Output of a DFT surrogate for materials that may not exist (not simulated directly).

With ML-r2SCAN, we obtain for a single Mn ↔ As site swap in Mn<sub>2</sub>As in Pm, monoclinic (charge: 0) an energy to exchange two nearby atoms of 2.71 eV. Calculations on the (100) surface of HCoP2S6 in P21/c with ML-r2SCAN yield an ionization potential of 6.19 eV. With ML-r2SCAN+rVV10, we obtain for Bi(0001) on top of scheelite-structured CaWO<sub>4</sub>(112) (remark: this method failed a lab check) a work of separation of 0.31 J/m². With ML-r2SCAN, we obtain for MgPd on SiGe(110) an interface energy of 0.58 J/m².